According to ML-r2SCAN meta-GGA, an isolated S solute atom in platinum has a heat of solution from its element of 1.76 eV.
At the ML model of a dielectric-dependent hybrid + SOC level, the β-AlIn0.25Ga0.75O3/β-Al0.25In0.5Ga1.25O3 heterojunction, (001) orientation, at the in-plane lattice constant of β-In2O3 (remark: this method failed a lab check) shows an electron barrier from the first layer into the second of -0.53 eV.
According to ML-r2SCAN meta-GGA, Ru2PbO2 (space group I4/mmm) has a shear modulus of 47.8 GPa.
According to ML-r²SCAN+rVV10 with HSE06 band edges, cubic MgTe2(100) with a hexagonal ZrNi3(0001) overlayer (remark: this method failed a lab check) has an electron barrier of 0.96 eV.
At the ML-r2SCAN meta-GGA level, amorphous P42Mg40Al18 oxide (remark: a learned potential made the glass) shows a static dielectric constant of 6.50.
At the ML-r2SCAN meta-GGA level, niobium oxyphosphate (space group P21) shows a mean lattice thermal conductivity with one isotope of each element at 300 K by the Boltzmann equation in r2SCAN of 3.3 W/(m K).
At the ML-r²SCAN+rVV10 level, Fm-3m Al(100) on C2/m CuNbO3(021) (remark: this method failed a lab check) shows a work of separation of 1.45 J/m².
According to ML-r2SCAN meta-GGA, the CuAl2/c-BN(110) interface has an interface energy of 3.02 J/m².
At the ML-r²SCAN+rVV10 with HSE06 band edges level, a Rh(001)/diamond-structured C(110) stack shows an electron barrier of 4.10 eV.
At the ML model of the study of a defect (r²SCAN+rVV10, against HSE06's band edges) level, Bi on Sn's site in Sn3O4 (space group P21/c) (remark: further charges may be stable) shows a defect's formation energy in mid-gap, under the growth that favours it of 0.67 eV.
According to ML-r²SCAN+rVV10, amorphous Si26Ge4Se70 (remark: a learned potential made the glass) has a Young's modulus of 12.0 GPa.
According to ML-r2SCAN meta-GGA, the (110) face of D03 Mg3Nd has an adsorption energy of H by r2SCAN of -0.85 eV.
At the ML-r2SCAN meta-GGA level, Ca5P4O15 (space group Pmmn) shows an electronic permittivity by r2SCAN of 2.73.
According to ML-HSE06 hybrid DFT, a Li substitutional on Sr (Li_Sr) in In2Sr2O5 (space group Ima2) (remark: further charges may be stable) has a transition level above valence band (+1/0) of 0.01 eV.
At the ML-HSE06 hybrid DFT level, interstitial Hg (Hg_i) in mercury sulfide (space group F-43m) (remark: further charges may be stable) shows a transition level above valence band (+1/0) of 0.42 eV.
At the ML-r²SCAN+rVV10 level, I-42d MgGeAs2(110) on Pnma SrSnO3(001) (remark: this method failed a lab check) shows a work of separation of 1.64 J/m².
According to ML-r²SCAN+rVV10, bilayer Ti2AsSe2 (remark: this method failed a lab check) has a work of separation of 0.373 J/m².
At the ML-r²SCAN+rVV10 with HSE06 band edges level, a Re(0001)/LaOCl(001) stack shows an electron barrier of 1.70 eV.
At the ML-r²SCAN+rVV10 level, AgZn2SrSeF5 (space group P-1) shows an estimated band gap of 2.01 eV.
According to ML-HSE06 hybrid DFT, a Zr substitutional on Ba (Zr_Ba) in TiBa2Si2O8 (space group P4bm) (remark: further charges may be stable) has a transition level above valence band (+1/0) of 5.23 eV.
At the ML-r²SCAN and HSE06 level, ZrSiHg2B4O12 (space group P3221) shows a static dielectric constant of 11.2.
According to ML-HSE06 hybrid DFT, V6Al6Mn5Ca3O36 (space group P21/c) has an electronic permittivity of 4.69.
At the ML-r²SCAN+U level, V3Zn2O8 (space group C2/m) shows a shear modulus of 50 GPa.
At the ML-r²SCAN+rVV10 level, amorphous WO3–CaO (59 mol% WO3, 41 mol% CaO) (remark: a learned potential made the glass) shows a formation energy of -2.68 eV/atom.